Values estimated by a neural network for possibly hypothetical materials:

formula  symmetry  method  result
(10-10)-oriented Zr6PdAl2 surface  #189  ML-r²SCAN  vacuum work function 3.91 eV
(11-20)-oriented SrIrO3 surface  #161  an ML model of the study of adsorption in HSE06+D4 (starting from r2SCAN's structures)  ΔE_F* (HSE06+D4) -0.72 eV